Approximate values: calculated results with some random noise added.

Here the conduction offset (film less substrate) for a film of CuAlS₂(110) on InAs(110) is given by approximate r2SCAN+rVV10 with HSE06 band edges as 1.9 eV.
If you need the binding energy (positive if they attract) (Ga_Zr(-1) + N_O(+5) → Ga_Zr–N_O(+4)) for Ga on Zr's site next to N on O's site in monoclinic ZrO2 (P21/c), approximate r²SCAN gives about 2.44 eV.
The entry for Mg replacing Hf (MgHf) in monoclinic hafnium oxide (P2₁/c, no. 14) records the approximate PBE0 transition level above valence band (0/-2) as 1.90 eV.
Approximate r2SCAN with HSE06 band edges puts the hole barrier for the GaN(000-1)/CoSi₂ interface (remark: this method failed its lab check) at 2.62 eV.
Going by approximate r²SCAN, the segregation energy (from the interior of Si) for Li in an interfacial interstitial site of the Si-on-Si₀.₇₅Ge₀.₂₅(001) heterostructure (0.83×10¹⁴ per cm²) (remark: the alloy is an ordered stand-in) should be about -0.06 eV.
For the transition level above valence band (0/-2) for Al on B's site next to N on B's site in h-BN (P63/mmc) (remark: some electrons of Al_B–N_B(-2) may be the host's own; the host may rearrange around Al_B–N_B(-2)), the approximate PBE0 value is 5.28 eV.
Approximate r²SCAN predicts the migration barrier (within the (0 0 1) plane) for migration of the Hf interstitial in BeO (beryllium oxide) (P6₃mc, no. 186, wurtzite, doubly positive) to be about 2.7 eV.
With approximate r2SCAN+rVV10, the unrelaxed work of separation for monolayer InSe on AuIn2(111) is 0.33 J/m².
The segregation energy (from the interior of In0.5Al0.5As) that approximate r²SCAN assigns to Mg_Al or Mg_In at the In₀.₅Al₀.₅As/InP(001) interface (0.72×10¹⁴ per cm²) is 0.0 eV.
The approximate HSE value of the migration barrier (in all three dimensions) for migration of the Cl interstitial in SiC (silicon carbide) (F-43m, no. 216, 3C, singly positive) is about 1.46 eV.
The value we adopt for the approximate HSE partition energy (inside Si0.75Ge0.25 less inside Si) of an interstitial oxygen impurity at the film-substrate interface of Si₀.₇₅Ge₀.₂₅ on Si(001) (1.69×10¹⁴ per cm²) (remark: the alloy is an ordered stand-in; a nearly equal site gives another shift) is -0.21 eV.
The approximate HSE segregation energy (from the interior of In0.5Ga0.5As) for Se in place of As at the interface of In0.5Al0.5As on In0.5Ga0.5As(001) (1.44×10¹⁴ per cm²) is about 0.0 eV.
With the approximate HSE functional, the segregation energy (from the interior of Ge) for Ge on (001)-oriented Si₀.₂₅Ge₀.₇₅ with As occupying Ge or Si lattice sites at the interface (1.59×10¹⁴ per cm²) (remark: the alloy is an ordered stand-in) works out to 0.0 eV.
The segregation energy (from the interior of Al0.25Ga0.75As) that approximate r²SCAN assigns to interstitial F at the Al₀.₂₅Ga₀.₇₅As/GaAs(001) interface (1.56×10¹⁴ per cm²) is 0.0 eV.
Going by approximate HSE, the shift of the band offsets (In0.5Al0.5P less In0.5Ga0.5P) for interstitial H at the In₀.₅Al₀.₅P/In₀.₅Ga₀.₅P(001) interface (1.55×10¹⁴ per cm²) should be about -0.02 eV.
This section concerns Cu migration by the vacancy mechanism in Ni (Fm-3m, fcc, on Ni's site, paired with a vacancy of Ni), whose activation energy of diffusion in approximate r²SCAN is about 2.87 eV.
